Calculated results with some random noise added

| Crystal | Space group | Case | Method | Remark | Result |
|---|---|---|---|---|---|
| beta-Ga2O3 | C2/m | Be at a site normally held by Ga in the first coordination shell of substitutional Cl on the O site | approximate HSE06 | - | +1/0 level relative to the VBM 0.57 eV |
| alpha-Al2O3 | R-3c | Si on Al's site next to a vacancy of O | approximate HSE06 | Si_Al–v_O can rearrange into a lower defect | complex binding energy for total charge +3 -0.56 eV |
| HfO2 | - | interstitial Cu atoms in the +1 charge state, polar orthorhombic | approximate HSE06 | - | kinetic barrier to long-range diffusion (along [0 0 1]) 1.5 eV |
| diamond cubic Si | - | Sb on Si's site next to Sb on Si's site | approximate HSE06 | - | transition level above valence band (+1/0) 1.4 eV |
| wurtzite AlN | - | complex of Ti on the Al site and Zn in place of one Al atom | approximate HSE06 | - | association energy for Ti_Al(+1) + Zn_Al(0) → Ti_Al–Zn_Al(+1) -0.43 eV |
| wurtzite GaN | - | C on Ga's site next to P on N's site | approximate HSE06 | C_Ga–P_N(+5) may not be converged; C_Ga–P_N(+1) can rearrange into a lower defect; C_Ga–P_N can rearrange into a lower defect | transition level below conduction band (+5/+1) 3.06 eV |
| 4H-SiC | - | complex of vanadium incorporated on the Si sublattice and a F interstitial defect | approximate hybrid DFT (HSE06) | - | binding energy (positive if they attract) (Fermi level at the conduction band's bottom) 0.3 eV |
| cubic Y2O3 | Ia-3 | Al on Y's site next to interstitial H | approximate HSE06 | - | pair binding energy at total charge -1 -0.2 eV |